Surrogate-model predictions

estimated r2SCAN+rVV10 gives cubic CdS(110) with an Au2O3(110) overlayer a work of separation (WoS) of 2.17 J/m^2.
estimated r2SCAN+rVV10 predicts that I4/m Zr5Te4(110) on Pm-3m CoGa(110) has a work of separation (WoS) of 1.46 J/m^2.
estimated r2SCAN+rVV10 predicts that CoSi(100) with a fcc Co(110) overlayer has a work of separation (WoS) of 3.54 J/m^2.
estimated r2SCAN+rVV10 predicts that ZnGeP2(100) with a Ta3N5(110) overlayer has a work of separation (WoS) of 1.11 J/m^2.